Estimates, from a fitted model

ML-estimated volume per atom [Å³ per atom]:
MgBa2Ge2S7 | 26.3
Nb2Y2PbO8F2 (C2/m) | 13.52
Y0.12Er0.88PO4 | 11.92
GeLu6Ni2 | 22.7
K2Fe2C2O13NH7 | 11.26
FeLiF4 | 11.06
Mo3InN5 | 11.34
TiMgSe3 | 21.9
H8C8Se2O | 11.47
FeAlH10N2 | 8.69
H7WIO10 | 10.45
K2NbAgGe2Se6 | 27.1
MnP2HSn2S9 | 22.0
Co4Mn3Ta4Ho2O20 | 11.44
Ga2Fe3As4 | 16.84
Nd2P3La | 25.7